ML-r²SCAN and r²SCAN+rVV10 predicts that SeBr2O6 (C2/c) has a static dielectric constant ε0 of 10.8.
ML-r2SCAN gives YBi7Te4Se8 (P1) a static dielectric constant ε0 of 69.
ML-r2SCAN predicts that Gd3WO6(BO3) (P63) has a static dielectric constant ε0 of 15.9.
ML-r2SCAN predicts that K3ReO5 (P3121) has a static dielectric constant ε0 of 7.8.
ML-r2SCAN predicts that LiCd2O2I (P6222) has a static dielectric constant ε0 of 11.7.
ML-r2SCAN predicts that lithium hexafluorostannate (P42/mnm) has a static dielectric constant ε0 of 6.38.
ML-r²SCAN and HSE06 gives GdYAg2O4 (P-3m1) a static dielectric constant ε0 of 10.6.
ML-r²SCAN and r²SCAN+rVV10 predicts that Cs2InBTeAs2 (Pmna) has a static dielectric constant ε0 of 8.5.
ML-r2SCAN predicts that Ca2BP2Cl (Pnma) has a static dielectric constant ε0 of 10.2.
ML-r2SCAN gives K2ThGe2O6 (C2/m) a static dielectric constant ε0 of 10.9.
ML-r²SCAN and r²SCAN+rVV10 gives InGa7Si4S4 (I-42d) a static dielectric constant ε0 of 13.8.
ML-r2SCAN predicts that Sr3Al2N4 (Pnna) has a static dielectric constant ε0 of 19.3.
ML-r²SCAN+U and HSE06 gives K2FeSiO4 (Pna21) a static dielectric constant ε0 of 8.1.
ML-r2SCAN gives Mg4TeSe2O (I-42m) a static dielectric constant ε0 of 7.9.
ML-r2SCAN predicts that Ba2Ag2HfS5 (C2/m) has a static dielectric constant ε0 of 31.9.
ML-r2SCAN predicts that MgAl2SiN4 (Pmn21) has a static dielectric constant ε0 of 8.2.
ML-r²SCAN+U, with HSE06's ε∞ gives BaTlGd2Cu2TaO10 (P-1) a static dielectric constant ε0 of 28.2.
ML-r²SCAN and r²SCAN+rVV10 predicts that Sr2GeAs2 (P21/c) has a static dielectric constant ε0 of 15.4.
ML-r2SCAN gives NaTlCdF6 (P42nm) a static dielectric constant ε0 of 6.54.
ML-r2SCAN predicts that Rb3Nb2VB6S6O12 (P21/c) has a static dielectric constant ε0 of 6.9.
ML-r2SCAN predicts that Ba2LaAuO6 (Fm-3m) has a static dielectric constant ε0 of 24.7.
ML-r2SCAN gives Sr3Th2NpSb2N8 (P-1) a static dielectric constant ε0 of 27.4.
ML-r²SCAN and r²SCAN+rVV10 predicts that TiZr3S8 (R-3m) has a static dielectric constant ε0 of 48.5.
ML-r2SCAN gives copper titanate (C2/m) a static dielectric constant ε0 of 23.8.
ML-r2SCAN gives Sr2LaAgGeO3F8 (P-62c) a static dielectric constant ε0 of 11.2.
ML-r²SCAN and r²SCAN+rVV10 predicts that NaMgGaTe3 (Cm) has a static dielectric constant ε0 of 8.8.
ML-r²SCAN and r²SCAN+rVV10 gives Rb2CdHgTe4 (P21) a static dielectric constant ε0 of 12.5.
ML-r²SCANh gives Sr6Li2La2Al4O17 (C2) a static dielectric constant ε0 of 19.9.
ML-r²SCAN and r²SCAN+rVV10 predicts that Li4ZrBi2Te6S2 (P21) has a static dielectric constant ε0 of 29.0.
ML-r2SCAN predicts that Rb2Li4Pr2Ga2O9 (C2/m) has a static dielectric constant ε0 of 13.0.
ML-r2SCAN gives Na3AlMo2O6(AsO4)2 (P-1) a static dielectric constant ε0 of 11.6.
ML-r²SCAN and r²SCAN+rVV10 gives Zn2Sn2SbP3 (C2) a static dielectric constant ε0 of 14.4.